Learned estimates of DFT results for real and hypothetical materials (not first-principles results)

MoOI4 (I4) | ML-hybrid DFT (HSE06) | electronic permittivity: 9
LiLa3CdO6 (R-3c, rhombohedral) | ML-DFT (r2SCAN) | electronic permittivity: 4.4
Ca2Mg2(CN2)N2 (Pnma, orthorhombic) | ML-hybrid DFT (HSE06) | electronic permittivity: 4.1
Co2Ag3BiO6 (C2/m, monoclinic) | ML-hybrid DFT (HSE06) | electronic permittivity: 6.6
K4CdO3 (Cc, monoclinic) | ML-DFT (r2SCAN) | electronic permittivity by r2SCAN: 3.2
MoNCl3 (C2/c, monoclinic) | ML-hybrid DFT (HSE06) | electronic permittivity: 3.7
Zr3TeO8 (P-1, triclinic) | ML-hybrid DFT (HSE06) | electronic permittivity: 4.6
Ca11InP9 (Iba2, orthorhombic) | ML-DFT (r2SCAN) | electronic permittivity: 8